Properties predicted by machine learning

When Zn2MgSrSi2 (P-3m1) is calculated with ML-r²SCAN, the reflectance at a wavelength of 650 nm is 49.5 %.

We ran ML-r²SCAN on Ni2CaP2 (I4/mmm) and found that its reflectance at a wavelength of 650 nm is 43.3 %.

When Sn2La3Ca (Ibam) is calculated with ML-r²SCAN, the reflectance at a wavelength of 650 nm is 48.5 %.

We ran ML-r²SCAN on Au9RhCo2Ga2Mn (R3m) and found that its reflectance at a wavelength of 650 nm is 63.4 %.

When Zn2Al5Mn5Y (P6/mmm) is calculated with ML-r²SCAN, the reflectance at a wavelength of 650 nm is 57.0 %.

When In3Ir4YSr2 (P-4m2) is calculated with ML-r²SCAN, the reflectance at a wavelength of 650 nm is 53.5 %.

We ran ML-r²SCAN on LaDyB4Ru5 (C2) and found that its reflectance at a wavelength of 650 nm is 49.0 %.

When Pt2CoMg9Sr (C2/m) is calculated with ML-r²SCAN, the reflectance at a wavelength of 650 nm is 66.8 %.